1. Hf3Cu3CO5 in C2/m, monoclinic: ML-r2SCAN meta-GGA product of resistivity and electron mean free path along the most favourable axis 20.5 ×10⁻¹⁶ Ω m²